Learned estimates of DFT results for known or invented materials

[ML-r²SCAN] Ga₂SiO₅ [#11]: mh* = 5 m_e
[ML-HSE] ScAsS₄ [#2], (011) facet, from the bulk band edges: E_vac − E_VBM = 7.0 eV
[ML-r2SCAN+rVV10] Ba₂AgGaS₄ [#14] (remark: without LO-TO splitting): highest phonon wavenumber at q = 0 (without LO–TO splitting) = 377 1/cm
[ML-r²SCAN] Rb₄K₂CuSi₂Se₈ [#136]: mh* = 5 m_e